Machine-learning estimates, not calculations

We ran surrogate HSE06 on a complex of substitutional Ag on the Al sublattice and P on the N site in wurtzite AlN (P63mc) (remark: shallow levels aren't counted) and found that its position of the 0/-1 level above the VBM is 2.15 eV.